Machine-learning estimates, not calculations

We ran estimated HSE06 on the N_i defect and substitutional O on the Ge site on neighbouring sites in diamond-cubic Ge (Fd-3m) (remark: shallow levels aren't counted) and found that its transition level above valence band (+1/0) is 0.43 eV. We ran ML-predicted HSE06 on the nearest-neighbour pair of the Ca_Zr substitutional defect and substitutional Cd on the Zr site in monoclinic ZrO2 (remark: shallow levels aren't counted) and found that its ε(-1/-2) referenced to the valence band edge is 1.24 eV. When Ag replacing an Al atom next to substitutional W on the Al sublattice in w-AlN is calculated with ML-HSE06 (remark: shallow levels aren't counted), the transition level above valence band (+1/0) is 2.39 eV. We ran estimated HSE06 on the nearest-neighbour configuration of an interstitial N atom and Zn at a site normally held by Si in 4H-SiC (P63mc) (remark: shallow levels aren't counted) and found that its -1/-2 level relative to the VBM is 2.39 eV. We ran ML-predicted HSE06 on a defect pair of interstitial vanadium and a Ti-for-Si substitution in beta-silicon nitride (P6_3/m, hexagonal) (remark: shallow levels aren't counted) and found that its (2+/+) thermodynamic transition level above the valence band edge is 1.7 eV. When the 1NN complex of N occupying one O site with a single N interstitial in β-Ga2O3 (C2/m) is calculated with ML-HSE06 (remark: shallow levels aren't counted), the transition level for +4/+3 relative to the VBM is 0.69 eV. When the first-neighbour pair formed by Ga on the Sb sublattice and Ti on the Ga sublattice in zinc-blende GaSb (F-43m) is calculated with ML-HSE06 (remark: shallow levels aren't counted), the ε(0/-1) − E_V is 0.03 eV. When substitutional Ag on the Zn site immediately neighbouring a single Fe interstitial in crystalline InGaZnO4, with Ga and Zn ordered in rows is calculated with ML-predicted HSE06 (remark: shallow levels aren't counted), the +2/+1 level, VBM-referenced is 1.02 eV. We ran estimated HSE06 on one S atom in place of a host O atom adjacent to Cd occupying one Ti site in tetragonal SrTiO3 (I4/mcm) (remark: shallow levels aren't counted) and found that its +6/+4 ionization level above the VBM is 0.69 eV. When Y replacing a Hf atom next to an O interstitial in polar orthorhombic HfO2 (Pca21) is calculated with surrogate HSE06 (remark: shallow levels aren't counted), the thermodynamic charge transition level (+1/-1) from the valence band is 1.15 eV. When a complex of La substituting for Ti and Si replacing an O atom in anatase TiO2 (I41/amd) is calculated with surrogate HSE06 (remark: shallow levels aren't counted), the transition level for +5/+3 relative to the VBM is 2.47 eV. When a nearest-neighbor pair of interstitial Mn and substitutional Cl on the S sublattice in bulk 2H-MoS2 is calculated with ML-HSE06 (remark: shallow levels aren't counted), the energy of the +2/+1 transition above the valence band top is 0.56 eV. When the Zr-on-Zn substitution adjacent to the Fe_i defect in wurtzite ZnO is calculated with ML-HSE06 (remark: shallow levels aren't counted), the thermodynamic charge transition level (+3/+2) from the valence band is 1.4 eV. When a nearest-neighbor pair of a Li_i interstitial and W on the In site in bixbyite In2O3 is calculated with estimated HSE06 (remark: shallow levels aren't counted), the ε(+4/+3) above the valence band maximum is 2.3 eV. When a complex of substitutional Nb on the W site and an interstitial Ni atom at nearest-neighbour separation in tungstenite (WS2) (P63/mmc) is calculated with surrogate HSE06 (remark: shallow levels aren't counted), the 0/-1 charge-state transition energy above the VBM is 1.17 eV. When the Al_Zn-O_i pair in zinc-blende ZnS is calculated with ML-estimated HSE06 (remark: shallow levels aren't counted), the transition level above valence band (+1/-1) is 1.46 eV.